# Surrogate-model predictions for materials that may not exist (not first-principles results)

When amorphous Al56Ta28Zr16 oxide is calculated with ML-r2SCAN+rVV10 (remark: a learned potential made the glass), the per-atom formation energy is -3.22 eV per atom.
When Ge₃₆S₁₁Se₅₃ glass is calculated with ML-r2SCAN+rVV10 (remark: a learned potential made the glass), the per-atom formation energy is -0.19 eV per atom.
We ran ML-r2SCAN on amorphous Cu63Co20Ta17 (remark: a learned potential made the glass) and found that its per-atom formation energy is 0.12 eV per atom.
When 56SiO₂–44ZrO₂ glass (mol%) is calculated with ML-r2SCAN+rVV10 (remark: a learned potential made the glass), the per-atom formation energy is -3.23 eV per atom.
We ran ML-r2SCAN+rVV10 on 85.9SiO₂–8.7K₂O–5.4CaO glass (mol%) (remark: a learned potential made the glass) and found that its per-atom formation energy is -2.94 eV per atom.
We ran ML-r2SCAN+rVV10 on amorphous Al61Zn23Zr9Sn7 oxide (remark: a learned potential made the glass) and found that its per-atom formation energy is -2.82 eV per atom.
When amorphous Sb68Zn23Ga9 oxide is calculated with ML-r2SCAN+rVV10 (remark: a learned potential made the glass), the per-atom formation energy is -1.56 eV per atom.
When 54.1TiO₂–37.8TeO₂–8.1La₂O₃ glass (mol%) is calculated with ML-r2SCAN+rVV10 (remark: a learned potential made the glass), the per-atom formation energy is -2.61 eV per atom.
When Zr₀.₅₃Hf₀.₄₇O₁.₄₅₅N₀.₃₆₄ glass is calculated with ML-r2SCAN+rVV10 (remark: a learned potential made the glass), the per-atom formation energy is -3.26 eV per atom.
When Si₀.₇₄B₀.₂₆O₁.₇₃₃N₀.₀₉₁ glass is calculated with ML-r2SCAN+rVV10 (remark: a learned potential made the glass), the per-atom formation energy is -2.75 eV per atom.
We ran ML-r2SCAN+rVV10 on Ba₃₂Te₄₀Se₂₈ glass (remark: a learned potential made the glass) and found that its per-atom formation energy is -0.98 eV per atom.
We ran ML-r2SCAN+rVV10 on amorphous Hf66Al19Ta15 oxide (remark: a learned potential made the glass) and found that its per-atom formation energy is -3.53 eV per atom.
We ran ML-r2SCAN+rVV10 on 60Bi₂O₃–40SiO₂ glass (mol%) (remark: a learned potential made the glass) and found that its per-atom formation energy is -1.80 eV per atom.
When Si₂₀As₈In₉Se₆₃ glass is calculated with ML-r2SCAN+rVV10 (remark: a learned potential made the glass), the per-atom formation energy is -0.36 eV per atom.
When 28.2Nb₂O₅–41TiO₂–30.8HfO₂ glass (mol%) is calculated with ML-r2SCAN+rVV10 (remark: a learned potential made the glass), the per-atom formation energy is -3.18 eV per atom.
When Ge₅Se₈₆Te₉ glass is calculated with ML-r2SCAN+rVV10 (remark: a learned potential made the glass), the per-atom formation energy is 0.06 eV per atom.
When non-crystalline Sb₁₃In₁₃Nb₇₄ is calculated with ML-r2SCAN+rVV10 (remark: a learned potential made the glass), the per-atom formation energy is -0.01 eV per atom.
We ran ML-r2SCAN+rVV10 on amorphous Zr61W21P18 oxide (remark: a learned potential made the glass) and found that its per-atom formation energy is -3.07 eV per atom.
We ran ML-r2SCAN+rVV10 on 70.9In₂O₃–29.1SiO₂ glass (mol%) (remark: a learned potential made the glass) and found that its per-atom formation energy is -2.01 eV per atom.
When non-crystalline Co₇₅Ta₁₅W₁₀ is calculated with ML-r2SCAN (remark: a learned potential made the glass), the per-atom formation energy is 0.13 eV per atom.
We ran ML-r2SCAN+rVV10 on amorphous La oxynitride with 37% N (remark: a learned potential made the glass) and found that its per-atom formation energy is -2.70 eV per atom.
When 68.8ZnO–25Bi₂O₃–6.2SiO₂ glass (mol%) is calculated with ML-r2SCAN+rVV10 (remark: a learned potential made the glass), the per-atom formation energy is -1.52 eV per atom.
When amorphous Si23Se41Te36 is calculated with ML-r2SCAN+rVV10 (remark: a learned potential made the glass), the per-atom formation energy is -0.17 eV per atom.
We ran ML-r2SCAN+rVV10 on Si₀.₇₉B₀.₁₄Al₀.₀₇O₀.₈₇N₀.₆₈₃ glass (remark: a learned potential made the glass) and found that its per-atom formation energy is -1.99 eV per atom.
When 59Ga₂O₃–21La₂O₃–20Y₂O₃ glass (mol%) is calculated with ML-r2SCAN+rVV10 (remark: a learned potential made the glass), the per-atom formation energy is -2.77 eV per atom.
We ran ML-r2SCAN+rVV10 on amorphous Hf64Fe36 oxide (remark: a learned potential made the glass) and found that its per-atom formation energy is -3.24 eV per atom.
We ran ML-r2SCAN+rVV10 on Si₃₂Al₉Se₄₅Te₁₄ glass (remark: a learned potential made the glass) and found that its per-atom formation energy is -0.37 eV per atom.
We ran ML-r2SCAN+rVV10 on 83.2HfO₂–11.6CaO–5.3La₂O₃ glass (mol%) (remark: a learned potential made the glass) and found that its per-atom formation energy is -3.73 eV per atom.
When Ge₃₂Sn₄₂Se₂₆ glass is calculated with ML-r2SCAN+rVV10 (remark: a learned potential made the glass), the per-atom formation energy is -0.02 eV per atom.
We ran ML-r2SCAN on amorphous Mo64Nb28Ti8 (remark: a learned potential made the glass) and found that its per-atom formation energy is 0.22 eV per atom.
We ran ML-r2SCAN+rVV10 on C₅₂B₂₉N₁₉ glass (ρ = 2.835 g/cm³) (remark: a learned potential made the glass) and found that its per-atom formation energy is 0.09 eV per atom.
When 62.7SnO₂–18.3Ga₂O₃–18.9SiO₂ glass (mol%) is calculated with ML-r2SCAN+rVV10 (remark: a learned potential made the glass), the per-atom formation energy is -1.98 eV per atom.